| Compound | Symmetry | System | Method | Specific surface energy [J/m²] |
|---|---|---|---|---|
| HfPtZn2(110) slab | Fm-3m | - | ML-r2SCAN | 1.45 |
| ZrNbC2 | C2/m | (20-1) surface | ML-r2SCAN | 1.68 |
| AuGe(11-21) slab | P6_3/mmc | - | ML-r2SCAN | 0.56 |
| CsLaGeS4(31-1) slab | P2_1/m | - | ML-r²SCAN+rVV10 | 0.34 |
| Be3Se2Te(21-1) slab | C2 | - | ML-r²SCAN+rVV10 | 0.63 |
| Y6Ag2N(100) slab | P2_1/c | - | ML-r2SCAN | 1.16 |
| KRbFe2As4O14(001) slab | P-1 | - | ML-r²SCAN+U | 0.43 |
| L12-ordered NiPd3(110) slab | - | - | ML-r2SCAN | 1.77 |
| Y6SbS6(100) slab | F-43m | - | ML-r²SCAN+D4 | 0.63 |
| Bi2GaO5(111) slab | Cc | - | ML-r2SCAN | 0.66 |
| Lu2Ga4Sb3As3(001) slab | I-42d | - | ML-r²SCAN+rVV10 | 0.83 |
| Hf3V10Zn4Fe6Co3(210) slab | P-42m | - | ML-r2SCAN | 2.45 |
| Sc4AuZn3(001) slab | P4/mmm | - | ML-r2SCAN | 1.52 |
| ZnAlSiN3 | P21 | (100) surface | ML-r2SCAN | 2.04 |
| Ba(BF4)2 | Fddd | (110) surface | ML-r2SCAN | 0.23 |
| Li2EuGeSe4(102) slab | I-42m | - | ML-r²SCAN+rVV10 | 0.55 |